| crystal | symmetry | case | method | remark | result |
|---|---|---|---|---|---|
| TbZrTi$_6$In$_{10}$S$_{29}$ | I4/m | - | ML-r2SCAN+rVV10 | without LO-TO splitting | highest zone-center phonon 390 cm⁻¹ |
| NaTaO$_3$–Ba$_{0.5}$Sr$_{0.5}$Hf$_{0.5}$Ge$_{0.5}$O$_3$ heterointerface (substrate: KTaO$_3$(001)) | - | - | an ML model of a dielectric-dependent hybrid + spin-orbit coupling | this method failed a lab check | hole barrier from the first layer into the second 0.1 eV |
| Ba$_6$SbP$_3$ | P2$_1$/m | P$_\text{Sb}$, in the growth limit that most favours this defect | ML-r2SCAN with HSE06 band edges | further charges may be stable | formation energy with Fermi level in mid gap 0.0 eV |
| Zr$_2$ScAl$_3$O$_{10}$ | C2/c | - | ML-G0W0 with spin-orbit coupling | - | predicted band gap 6.9 eV |
| Pa$_2$ZrO$_7$ | Pbam | - | ML-r2SCAN meta-GGA | - | electron effective mass 8 electron masses |
| Li2Y2FeS5 | P3m1 | - | ML-r2SCAN meta-GGA | - | mean lattice thermal conductivity with one isotope of each element at 300 K by the Boltzmann equation in r2SCAN 3 W/(m K) |
| Mg$_2$Cu$_3$ | Cmce | neutral v$_\text{Cu}$, under copper-rich conditions | ML-r2SCAN meta-GGA | - | formation energy 0.8 eV |
| La$_3$Cu$_2$Zn | I4/mmm | - | ML-DFT (PBEsol) | - | phonon-limited resistivity at 300 K 54 μΩ cm |
| Nb$_3$Ti$_2$N | P4$_1$32 | - | ML-r2SCAN, quasi-harmonic to first order | - | mean linear thermal expansion at 300 K by r2SCAN 6 10⁻⁶/K |
| ZnTiSnO$_2$(VO$_4$)$_2$ | P$\bar{1}$ | - | ML-r2SCAN+rVV10, without spin-orbit coupling, over all directions | - | electron effective mass 4 electron masses |
| Cu$_2$ZnSiS$_4$ | Pmn2$_1$ | F$_\text{S}$ | ML-DD-RSH-CAM | further charges may be stable | transition level above valence band (0/-1) 2.4 eV |
| film of Ag (001) on Nb$_2$C (01$\bar{1}$1) | - | - | ML-r2SCAN+rVV10 | this method failed a lab check | work of separation 2.5 J/m² |
| BaY2Ti4SnO14 | P-1 | - | ML-HSE06 hybrid DFT | - | predicted band gap 4.5 eV |
| Y$_{12}$FeAl$_3$ | Pmmm | - | ML-r2SCAN meta-GGA | - | plasma frequency 1.6 eV |
| YSe | P6$_3$/mmc | - | ML-r2SCAN+rVV10 | - | plasma frequency 2.8 eV |
| Y$_7$Sc$_{24}$NbO$_{48}$ | R$\bar{3}$ | - | ML-r2SCAN meta-GGA | - | electron effective mass 7 electron masses |
| Tm$_3$Os | Pnma | - | ML-r2SCAN meta-GGA | - | phonon-limited resistivity at 300 K 108 μΩ cm |
| Zn4Ta2O9 | P21/c | (101) surface | ML-r2SCAN meta-GGA | - | ionization energy 6.7 eV |
| Sr$_7$Pt$_3$ | P6$_3$mc | (20$\bar{2}$3) surface plane | ML-r2SCAN meta-GGA | - | work function 2.6 eV |
| Zn$_3$Cu$_{11}$SeS$_{13}$ | P4/mbm | - | ML-r2SCAN meta-GGA | - | phonon-limited resistivity at 300 K 53 μΩ cm |
| La$_2$Ni$_4$GaAs$_3$ | P$\bar{4}$m2 | - | ML-r2SCAN meta-GGA | - | shear modulus 57 GPa |
| Ga$_3$O$_4$ | C2/c | (111) surface plane | ML-r2SCAN meta-GGA | - | ionization energy 6.4 eV |
| NaLiY$_2$F$_8$ | Cmcm | - | ML-r2SCAN meta-GGA | - | formation energy -3.9 eV per atom |
| a-In$_2$O$_3$-GeO$_2$-SnO$_2$-La$_2$O$_3$ (32.2 mol% GeO$_2$, 28 mol% SnO$_2$ and 7.7 mol% La$_2$O$_3$, balance In$_2$O$_3$) | - | - | ML-r2SCAN with HSE06's shift | a learned potential made the glass; this method failed a lab check | predicted Tauc gap 2.8 eV |